Surrogate-model predictions

| formula | theory | interfacial work of separation [J m⁻²] |
|---|---|---|
| Nb₃B₂ (110) on top of Y₃Ge₅ (010) | ML-estimated r2SCAN+rVV10 | 2.84 |